A fitted model's guesses for known or invented materials (not first-principles results).

Q: What does ML-GW (G0W0 from r²SCAN) give for Sr2GeTe4 (space group Ama2)?
A: The predicted band gap is 1.8 eV.

Q: What does ML-hybrid DFT (HSE06) give for CuF2·2H2O (space group C2/m)?
A: The predicted band gap is 4.9 eV.

Q: What does ML-hybrid DFT (HSE06) give for SrYH5 (space group I41md)?
A: The predicted band gap is 2.0 eV.

Task: estimate the ML-hybrid DFT (HSE06) result for InBi9TeAsS17 (space group P1).
Answer: predicted band gap 0.9 eV

Task: estimate the ML-DD-r²SCANH with spin-orbit coupling result for YSeBr (space group Pmmn).
Answer: predicted band gap 3.9 eV

Q: What does ML-DD-r²SCANH with spin-orbit coupling give for Li2Ge3Te2O13 (space group P-4m2)?
A: The predicted band gap is 4.6 eV.

Q: What does ML-hybrid DFT (HSE06) give for Mg3Ni2Bi5F30 (space group Fmm2)?
A: The predicted band gap is 0.0 eV.

Q: What does ML-hybrid DFT (HSE06) give for Ca5S2I6 (space group C2/m)?
A: The predicted band gap is 4.1 eV.

Q: What does ML-hybrid DFT (HSE06) give for LaPtSb (space group F-43m)?
A: The predicted band gap is 0.7 eV.

Task: estimate the ML-hybrid DFT (HSE06) result for Nb2CuSe6 (space group I41md).
Answer: predicted band gap 0.0 eV

Task: estimate the ML-hybrid DFT (HSE06) result for CeCo4In2Si4 (space group I-42m).
Answer: predicted band gap 0.0 eV

Task: estimate the ML-hybrid DFT (HSE06) result for CaSnGeI6 (space group Cm).
Answer: predicted band gap 2.5 eV